Estimates from a network trained on simulations for possibly hypothetical materials

We ran ML-r²SCAN on the (001) LiSb₂Al surface (P4/mmm, tetragonal) and found that its E_surf is 0.31 J/m2.
We ran ML-r2SCAN+U on the (010) surface of TlNiPO4 (Pnma) and found that its E_surf is 0.47 J/m2.
We ran ML-r²SCAN on the (001) surface of Li2Ti3Pd2AuIn3 (I4mm) and found that its E_surf is 1.02 J/m2.
We ran ML-r²SCAN on the (001) surface plane of CaPd₄Pt intermetallic (P4/mmm, tetragonal) and found that its E_surf is 1.35 J/m2.
When the (01-11) surface plane of cesium nickel iron oxide (CsNi₃FeO₈) (R-3m, rhombohedral) is calculated with ML-r2SCAN+U+rVV10, the E_surf is 0.98 J/m2.
We ran ML-r²SCAN on the (113) surface of BaPd2MgSi (P4/nmm) and found that its E_surf is 0.80 J/m2.
We ran ML-r2SCAN+rVV10 on the (001) surface plane of molybdenum trisulfide (MoS₃) (P2₁/m, monoclinic) and found that its E_surf is 0.19 J/m2.
When the (100) Ag₄SiSe₄ surface (I-4, tetragonal) is calculated with ML-r2SCAN+rVV10, the E_surf is 0.42 J/m2.
When the (10-13) surface plane of Mg₃Hf₅Al₈ intermetallic (P-3m1, trigonal) is calculated with ML-r²SCAN, the E_surf is 1.50 J/m2.
We ran ML-r²SCAN on the (110) BaLaAlHfO₆ surface (P4mm, tetragonal) and found that its E_surf is 1.40 J/m2.
When the (121) surface of YbCo5P3 (Pnma) is calculated with ML-r²SCAN, the E_surf is 1.84 J/m2.
When the (010) surface plane of Ca₃MgNi₂ intermetallic (C2/m, monoclinic) is calculated with ML-r2SCAN+rVV10, the E_surf is 0.71 J/m2.
When the (011) surface of La2TiO5 (Cmcm) is calculated with ML-r²SCAN, the E_surf is 0.69 J/m2.
We ran ML-r²SCAN on the (001) surface of La4MoC2N2 (I4/mmm) and found that its E_surf is 0.62 J/m2.
When the (001) surface plane of zinc hafnium oxide (ZnHf₂O₅) (Cmcm, orthorhombic) is calculated with ML-r²SCAN, the E_surf is 1.00 J/m2.
When the (103) surface plane of BaAu₂Ga₂ intermetallic (I4/mmm, tetragonal) is calculated with ML-r2SCAN+rVV10, the E_surf is 0.84 J/m2.
When the (010) surface plane of cobalt aluminum silicide (Co₃Al₂Si₄) (Cmcm, orthorhombic) is calculated with ML-r²SCAN, the E_surf is 1.78 J/m2.
We ran ML-r²SCAN on the (100) surface of Mo3Re2C (I4/mmm) and found that its E_surf is 2.59 J/m2.
We ran ML-r²SCAN on the (110) surface of BaZnBr2F2 (Pnma) and found that its E_surf is 0.27 J/m2.
When the (100) surface of AgNbRh6 (Fm-3m) is calculated with ML-r²SCAN, the E_surf is 2.27 J/m2.
We ran ML-r2SCAN+rVV10 on the (011) NaPr₃Te₂S₂ surface (Pmm2, orthorhombic) and found that its E_surf is 0.74 J/m2.
When the (301) surface plane of TiZn₄Fe₄ intermetallic (I4/mmm, tetragonal) is calculated with ML-r²SCAN, the E_surf is 1.69 J/m2.
We ran ML-PBEsol on the (010) surface plane of lanthanum ruthenium boride (La₃Ru₈B₆) (Fmmm, orthorhombic) and found that its E_surf is 1.90 J/m2.
When the (100) surface plane of indium selenide (In₅Se₈) (F-43m, cubic) is calculated with ML-r2SCAN+rVV10, the E_surf is 0.27 J/m2.